Machine-learning estimates, not calculations

crystal  space group  system  method  result
sinoite (Si2N2O)  -  Na_Si-W_Si pair  estimated HSE06  pair binding energy for a Fermi level at the valence band's top 0.12 eV
C  Fd-3m  complex of a Sr_C substitution and a Co atom at an interstitial site  ML-predicted HSE06  charge-conserving binding energy for Sr_C(-1) + Co_i(+1) → Sr_C–Co_i(0) 3.21 eV
wurtzite AlN  P63mc  interstitial H paired with an extra, interstitial Mn atom  surrogate HSE06  stabilization energy of the pair in H_i(-1) + Mn_i(0) → H_i–Mn_i(-1) 0.43 eV
Hf0.5Zr0.5O2 in hafnia's polar orthorhombic form, with Hf and Zr in alternate (001) planes  -  interstitial Zr beside Y on the Hf site  ML-predicted HSE06  energy lowering upon pairing, Y_Hf(-1) + Zr_i(+1) → Y_Hf–Zr_i(0) 0.41 eV
α-Al2O3  R-3c  Fe_Al substitutional defect with Ca at a site normally held by Al as its nearest neighbour  surrogate HSE06  binding energy of the complex formed via Ca_Al(0) + Fe_Al(+1) → Ca_Al–Fe_Al(+1) 0.87 eV
2H-WSe2  -  I on the Se sublattice with the Ni-on-W substitution as its nearest neighbour  ML-estimated HSE06  neutral complex dissociation energy 1.47 eV
3C-GaP  -  complex of Ga in place of one P atom and a Sn_Ga substitution  estimated HSE06  binding energy (positive if they attract) (Ga_P(0) + Sn_Ga(+1) → Ga_P–Sn_Ga(+1)) 0.43 eV
silicon  -  Pd substituting for Si next to Pt substituting for Si  ML-predicted HSE06  neutral binding energy 1.22 eV
MgO  Fm-3m  nearest-neighbor pair of lithium in place of one magnesium atom and gallium replacing an oxygen atom  ML-HSE06  binding energy (positive if they attract) (Ga_O(+5) + Li_Mg(-1) → Ga_O–Li_Mg(+4)) 3.25 eV
4H-SiC  -  Au dopant on a C site neighboring a vanadium dopant on a C site  surrogate HSE06  binding energy Eb for (Au(C)–vanadium(C))²⁺ formed from Au(C)⁺ + vanadium(C)⁺ (> 0 is attractive) 0.54 eV
wurtzite GaN  -  O in place of one N atom next to a Fe_i interstitial  ML-estimated HSE06  pair binding energy (O_N(+1) + Fe_i(+2) → O_N–Fe_i(+3)) -1.31 eV
monoclinic Ga2O3  -  C on Ga's site next to Nb on Ga's site  ML-HSE06  stabilization energy of the pair in C_Ga(+1) + Nb_Ga(0) → C_Ga–Nb_Ga(+1) 0.56 eV
bulk 2H-MoS2  -  F on S's site next to Zr on Mo's site  surrogate HSE06  binding energy (positive if they attract) (F_S(+1) + Zr_Mo(-2) → F_S–Zr_Mo(-1)) 1.56 eV
β-Si3N4  -  substitutional Hf on the Si sublattice beside substitutional Ca on the Si sublattice  ML-estimated HSE06  binding energy of the -2 complex 0.14 eV
zinc-blende GaAs  -  Si on As's site next to W on Ga's site  surrogate HSE06  Fermi-level-dependent binding energy at the valence band's top 1.17 eV
cubic BAs  -  nearest-neighbor pair of a Cl_i interstitial and Ca at a B site  ML-estimated HSE06  binding energy (positive if they attract) (between neutral defects) 1.67 eV